Rough figures, taken from calculations and perturbed at random.

Evaluating the segregation energy E_seg from the bulk for Ga substituting for Si on the film side of the interface between Si and amorphous Ti0.50Si0.50 (sample 6, site 7, coordinated by 7 Ti and 3 Si) with approximate HSE06 + spin-orbit coupling gives about -1.09 eV.
For a system consisting of the Zn_Al–Zr_Al center in alpha-Al2O3 (R-3c), the approximate HSE06 binding energy (energy cost of separating the pair) for neutral pair from neutral constituents is 5.60 eV.
For Cu diffusing interstitially in SiC (F-43m, 3C, q=+1), the E_m (3D) expected from approximate HSE06 is 1.69 eV.
Next is Nb migration by the vacancy mechanism in Co (P63/mmc, hcp, on Co's site, paired with a vacancy of Co), where approximate r2SCAN puts the activation energy of diffusion at 2.81 eV.
We report the approximate r2SCAN (0/2-) CTL above the VBM for the B_Si–H_i center in zincblende SiGe (an ordered alloy) (remark: B_Si–H_i(0) can rearrange into a lower defect; B_Si–H_i(-2) can rearrange into a lower defect; at or just beyond a band edge in HSE06) as about 0.48 eV.
Going by approximate r2SCAN, the binding energy of the solute-vacancy pair (positive when bound) for Sn migration by the vacancy mechanism in Ag (Fm-3m, fcc, on Ag's site, paired with a vacancy of Ag) should be about 0.16 eV.
Approximate r2SCAN+rVV10 with HSE06 band edges conduction-band edge of InSe above that of PdSe2 for the 2D heterostructure InSe/PdSe2: -0.49 eV.
As for the Vac_Te–H_i center in zincblende CdTe (F-43m), the binding energy (energy cost of separating the pair) for neutral pair from neutral constituents with approximate HSE06 comes out at about 1.7 eV.
The approximate r2SCAN impurity energy at the interface relative to the Si interior for In in place of Ge or Si at the interface of Si0.5Ge0.5 on Si(110) (0.6×10¹⁴ per cm²) (remark: the alloy is an ordered stand-in) is -0.16 eV.
Within approximate HSE06 + spin-orbit coupling, the valence-band edge of Si0.9375Sn0.0625 above that of Si0.21875Ge0.6875Sn0.09375 for the interface of Si0.9375Sn0.0625 with Si0.21875Ge0.6875Sn0.09375, coherently strained to (110)-oriented Si0.28125Ge0.71875 comes to about -0.81 eV.
The entry for amorphous SiO2 with an AgIr metal gate (remark: a learned potential made the glass) records the approximate r2SCAN unrelaxed work of adhesion as about 0.31 J m⁻².
